- a-Si$_{22.7}$Al$_{16.9}$Lu$_{1.7}$O$_{29.3}$N$_{29.3}$: ML-r2SCAN+rVV10 (remark: a learned potential made the glass) material density 3.23 g/cm³
- a-Si-As-S (31 at.% As and 31 at.% S, balance Si): ML-r2SCAN+rVV10 (remark: a learned potential made the glass) material density 2.92 g/cm³
- a-Zn$_{54.2}$O$_{28.8}$N$_{16.9}$: ML-r2SCAN+rVV10 (remark: a learned potential made the glass) material density 5.34 g/cm³
- amorphous phosphorus titanium silicon oxide (P$_{0.59}$Ti$_{0.26}$Si$_{0.15}$O$_{2.295}$): ML-r2SCAN+rVV10 (remark: a learned potential made the glass) material density 2.79 g/cm³
- amorphous Mo83Ti14Si3: ML-r²SCAN (remark: a learned potential made the glass) material density 9.03 g/cm³
- amorphous Si71Al25Sn4 oxide: ML-r2SCAN+rVV10 (remark: a learned potential made the glass) material density 2.52 g/cm³
- amorphous Y44Zr29Al27 oxide: ML-r2SCAN+rVV10 (remark: a learned potential made the glass) material density 4.83 g/cm³
- amorphous bismuth lead titanium oxide (Bi$_{0.48}$Pb$_{0.43}$Ti$_{0.09}$O$_{1.33}$): ML-r2SCAN+rVV10 (remark: a learned potential made the glass) material density 7.99 g/cm³
- amorphous As20Se52S28: ML-r2SCAN+rVV10 (remark: a learned potential made the glass) material density 3.71 g/cm³
- amorphous lanthanum hafnium titanium oxide (La$_{0.42}$Hf$_{0.42}$Ti$_{0.16}$O$_{1.79}$): ML-r2SCAN+rVV10 (remark: a learned potential made the glass) material density 7.17 g/cm³
- amorphous zinc germanium silicon oxide (Zn$_{0.71}$Ge$_{0.19}$Si$_{0.1}$O$_{1.29}$): ML-r2SCAN+rVV10 (remark: a learned potential made the glass) material density 4.91 g/cm³
- amorphous As33Ti18Se49: ML-r2SCAN+rVV10 (remark: a learned potential made the glass) material density 4.44 g/cm³
- amorphous tungsten hafnium magnesium oxide (W$_{0.47}$Hf$_{0.35}$Mg$_{0.18}$O$_{2.29}$): ML-r2SCAN+rVV10 (remark: a learned potential made the glass) material density 6.56 g/cm³
- amorphous Sn81Hf13In6 oxide: ML-r2SCAN+rVV10 (remark: a learned potential made the glass) material density 6.97 g/cm³
- amorphous silicon phosphorus boron oxide (Si$_{0.72}$P$_{0.22}$B$_{0.06}$O$_{2.08}$): ML-r2SCAN+rVV10 (remark: a learned potential made the glass) material density 2.27 g/cm³
- amorphous silicon hafnium zinc oxide (Si$_{0.49}$Hf$_{0.37}$Zn$_{0.14}$O$_{1.86}$): ML-r2SCAN+rVV10 (remark: a learned potential made the glass) material density 5.22 g/cm³
- a-Si$_{21.1}$Ge$_{13.5}$O$_{57.5}$N$_{7.8}$: ML-r2SCAN+rVV10 (remark: a learned potential made the glass) material density 2.96 g/cm³
- amorphous Zr64Cu36 oxide: ML-r2SCAN+rVV10 (remark: a learned potential made the glass) material density 5.60 g/cm³
- a-As-Si-Se (36 at.% Si and 23 at.% Se, balance As): ML-r2SCAN+rVV10 (remark: a learned potential made the glass) material density 3.78 g/cm³
- amorphous bismuth niobium hafnium oxide (Bi$_{0.62}$Nb$_{0.29}$Hf$_{0.09}$O$_{1.835}$): ML-r2SCAN+rVV10 (remark: a learned potential made the glass) material density 7.49 g/cm³
- amorphous Hf43Al42Ti15 oxide: ML-r2SCAN+rVV10 (remark: a learned potential made the glass) material density 6.45 g/cm³
- amorphous W-Ni-Ta alloy (16 at.% Ni and 9 at.% Ta, balance W): ML-r²SCAN (remark: a learned potential made the glass) material density 16.65 g/cm³
- melt-quenched amorphous 49.5SnO2–26.9ZnO–16.1GeO2–7.5In2O3 (mol%): ML-r2SCAN+rVV10 (remark: a learned potential made the glass) material density 6.15 g/cm³
- amorphous Ti-B-Ta-Ni alloy (20 at.% B, 16 at.% Ta and 14 at.% Ni, balance Ti): ML-r²SCAN (remark: a learned potential made the glass) material density 7.49 g/cm³